Surrogate-model predictions

silicon (Si), I_Si–Zn_Si complex | ML-HSE06 | binding energy of the complex for Fermi energy at the conduction band edge (energy cost of separating the pair): 1.96 eV
4H-silicon carbide, Ag_C–B_Si complex | surrogate HSE06 | binding energy of the complex for Ag_C (q = +1) + B_Si (q = -1) ⇌ (Ag_C-B_Si) (q = 0) (energy cost of separating the pair): 2.4 eV
beta-gallium oxide in C2/m, No. 12, C_Ga–Hf_Ga complex | ML-predicted HSE06 | binding energy of the complex for C_Ga (q = +1) + Hf_Ga (q = +1) + 2 e⁻ ⇌ (C_Ga-Hf_Ga) (q = 0) (energy cost of separating the pair): 0.39 eV
α-quartz silica, Sb_Si–V_Si complex | ML-estimated HSE06 | binding energy of the complex for Sb_Si (q = +1) + V_Si (q = -1) ⇌ (Sb_Si-V_Si) (q = 0) (energy cost of separating the pair): 3.4 eV
aluminum nitride (AlN), C_i–Fe_i complex | ML-predicted HSE06 | binding energy of the complex for C_i (q = +1) + Fe_i (q = +1) ⇌ (C_i-Fe_i) (q = +2) (energy cost of separating the pair): 0.68 eV
monoclinic HZO (HfZrO4) in Pc, No. 7, Ti_Hf–Mn_i complex, atomically ordered alloy | estimated HSE06 | binding energy of the complex for Ti_Hf (q = +1) + Mn_i (q = +5) ⇌ (Ti_Hf-Mn_i) (q = +6) (energy cost of separating the pair): 0.67 eV
rhombohedral perovskite lanthanum aluminate, Si_Al–Co_i complex | ML-predicted HSE06 | binding energy of the complex for Si_Al (q = +1) + Co_i (q = +3) ⇌ (Si_Al-Co_i) (q = +4) (energy cost of separating the pair): -0.29 eV
rutile titanium dioxide in P42/mnm, No. 136, V_O–Ti_i complex | surrogate HSE06 | binding energy of the complex for V_O (q = 0) + Ti_i (q = 0) ⇌ (V_O-Ti_i) (q = 0) (energy cost of separating the pair): 0.76 eV
argutite (germanium dioxide), P_O–Te_O complex | surrogate HSE06 | binding energy of the complex for Fermi energy at mid-gap (energy cost of separating the pair): 1.13 eV
β-Si3N4 in P63/m, Hf on Si's site next to Sn on Si's site | ML-HSE06 | binding energy of the complex for neutral defects (energy cost of separating the pair): -0.1 eV
monoclinic hafnium oxide, Fe_Hf–O_i complex | ML-HSE06 | binding energy of the complex for Fe_Hf (q = 0) + O_i (q = +1) ⇌ (Fe_Hf-O_i) (q = +1) (energy cost of separating the pair): 0.84 eV
zinc-blende SiGe, Ni_Si–Sn_Si complex, atomically ordered alloy | ML-predicted HSE06 | binding energy of the complex for Fermi energy at mid-gap (energy cost of separating the pair): 0.05 eV
monoclinic zirconia, Sn_Zr–Te_O complex | estimated HSE06 | binding energy of the complex for Fermi level at the host's own trapped hole's level (energy cost of separating the pair): 0.3 eV
tungstenite (tungsten disulfide) in P63/mmc, No. 194, Be_W–Ga_W complex | ML-estimated HSE06 | binding energy of the complex for Be_W (q = 0) + Ga_W (q = -1) ⇌ (Be_W-Ga_W) (q = -1) (energy cost of separating the pair): 0.58 eV
zinc oxide (ZnO), Cu_i–Zn_i complex | surrogate HSE06 | binding energy of the complex for Cu_i (q = +1) + Zn_i (q = +2) ⇌ (Cu_i-Zn_i) (q = +3) (energy cost of separating the pair): -0.75 eV
cubic carbon (C) in Fd-3m, No. 227, Ru_C–Cu_i complex | estimated HSE06 | binding energy of the complex for Ru_C (q = 0) + Cu_i (q = +1) ⇌ (Ru_C-Cu_i) (q = +1) (energy cost of separating the pair): 2.16 eV
A-lanthanum oxide, Sc_La–K_i complex | surrogate HSE06 | binding energy of the complex for Sc_La (q = 0) + K_i (q = +1) ⇌ (Sc_La-K_i) (q = +1) (energy cost of separating the pair): 0.42 eV
HfSiO4 in I41/amd, I on O's site next to Si on O's site | surrogate HSE06 | binding energy of the complex for neutral defects (energy cost of separating the pair): 3.47 eV
zinc-blende GaAs in F-43m, Ga on As's site next to La on Ga's site | ML-estimated HSE06 | binding energy of the complex for Ga_As (q = -2) + La_Ga (q = 0) ⇌ (Ga_As-La_Ga) (q = -2) (energy cost of separating the pair): 0.02 eV
zinc-blende InP in F-43m, Ga on P's site next to interstitial Cl | estimated HSE06 | binding energy of the complex for Ga_P (q = -1) + Cl_i (q = +1) ⇌ (Ga_P-Cl_i) (q = 0) (energy cost of separating the pair): 0.98 eV
cubic BN, Zn substituting for B next to C substituting for N | ML-HSE06 | binding energy of the complex for Fermi energy at the valence band edge (energy cost of separating the pair): 1.48 eV
magnesium oxide (MgO), Se_O–V_Mg complex | ML-HSE06 | binding energy of the complex for Se_O (q = +1) + V_Mg (q = 0) ⇌ (Se_O-V_Mg) (q = +1) (energy cost of separating the pair): 4.55 eV
alpha-Al2O3 in R-3c, Ta on Al's site next to Y on Al's site | ML-estimated HSE06 | binding energy of the complex for neutral defects (energy cost of separating the pair): 0.49 eV
InGaZnO4 in P2/m, interstitial Fe next to interstitial Li, an ordered alloy | ML-estimated HSE06 | binding energy of the complex for Fe_i (q = +1) + Li_i (q = +1) ⇌ (Fe_i-Li_i) (q = +2) (energy cost of separating the pair): -0.22 eV